{"formula": "a-SiAlMgLaOx (Si:Al:Mg:La = 69:15:9:7)", "xc": "an ML model of a learned potential", "mass density (ρ) [g cm⁻³]": 2.64}
{"formula": "amorphous Ga37Se63", "xc": "an ML model of a learned potential", "mass density (ρ) [g cm⁻³]": 4.47}
{"formula": "a-Ga–Ge–Sb–Se (12 at.% Ga, 25 at.% Ge, 25 at.% Sb and 38 at.% Se)", "xc": "an ML model of a learned potential", "mass density (ρ) [g cm⁻³]": 5.15}
{"formula": "amorphous Ge35As9Si17Se30Te9", "xc": "an ML model of a learned potential", "mass density (ρ) [g cm⁻³]": 4.33}
{"formula": "a-SiAlLaOx (Si:Al:La = 51:40:9)", "xc": "an ML model of a learned potential", "mass density (ρ) [g cm⁻³]": 2.83}
{"formula": "amorphous Ga36Te47S17", "xc": "an ML model of a learned potential", "mass density (ρ) [g cm⁻³]": 4.81}
{"formula": "amorphous Al41Sr42Si17 oxide", "xc": "an ML model of a learned potential", "mass density (ρ) [g cm⁻³]": 3.53}
{"formula": "amorphous silicon aluminum titanium oxide (Al/(Si+Al+Ti) = 0.11, Ti/(Si+Al+Ti) = 0.04)", "xc": "an ML model of a learned potential", "mass density (ρ) [g cm⁻³]": 2.20}
{"formula": "a-As–Te–Se (9 at.% As, 20 at.% Te and 71 at.% Se)", "xc": "an ML model of a learned potential", "mass density (ρ) [g cm⁻³]": 4.55}
{"formula": "a-Ti-Si-Mg-La-O-N (cation ratio Ti:Si:Mg:La = 42:39:11:8, N/(N+O) = 0.23)", "xc": "an ML model of a learned potential", "mass density (ρ) [g cm⁻³]": 3.73}
{"formula": "amorphous Si31Ge8Se46Te15", "xc": "an ML model of a learned potential", "mass density (ρ) [g cm⁻³]": 3.51}
{"formula": "a-Ga–Ge–Sb–Se (6 at.% Ga, 9 at.% Ge, 9 at.% Sb and 76 at.% Se)", "xc": "an ML model of a learned potential", "mass density (ρ) [g cm⁻³]": 4.44}